Values estimated by a neural network (not first-principles results).

With ML-HSE06+SOC, we obtain for In0.875Ga0.125As0.5Sb0.5/ZnS0.1875Te0.8125 on InAs(001) (remark: this method failed a lab check) a ΔE_c (ZnS0.1875Te0.8125 relative to In0.875Ga0.125As0.5Sb0.5) of 1.0 eV.

With ML-PBEsol, we obtain for the (001) surface plane of NbLaAsO (P4/nmm) a WF of 3.6 eV.

With ML-r²SCAN with HSE06 band edges, we obtain for diamond(111) contacted by CrP2 (remark: this method failed a lab check) a Φ_Bn of 4.1 eV.

With ML-r²SCAN+rVV10 with HSE06 band edges, we obtain for CuPd(110) deposited on orthorhombic perovskite-structured LaInO3(001) a Φ_Bn of 2.0 eV.